Learned estimates of DFT results for real and hypothetical materials:

The (11-20) face of KMgIrH6 [No. 156] (from the bulk band edges) was studied in ML-DFT-HSE06, where its IP equals 6.7 eV.
The (410) face of BiInSe [No. 62] (from the bulk band edges) was studied in ML-r2SCAN+rVV10, where its IP equals 5.3 eV.
The (110) face of Ba2ZnAs2 [No. 72] (from the bulk band edges) was studied in ML-r2SCAN+rVV10, where its IP equals 2.3 eV.
The (011) face of RaNb2O6 [No. 20] (from the bulk band edges) was studied in ML-DFT-HSE06, where its IP equals 7.5 eV.
Within ML-DFT-r2SCAN, the (100) surface of Sc2Ti4Se11 [C2/c] (from the bulk band edges) is found to have an IP of 5.7 eV.
Within ML-DFT-r2SCAN, the (11-20) face of RaSrAl4O8 [No. 186] (from the bulk band edges) is found to have an IP of 6.9 eV.
Within ML-DFT-HSE06, the (010) face of InTa2F11 [No. 72] (from the bulk band edges) is found to have an IP of 7.5 eV.
Within ML-DFT-HSE06, the (013) face of Cu2HfF8 [No. 23] (from the bulk band edges) is found to have an IP of 10.3 eV.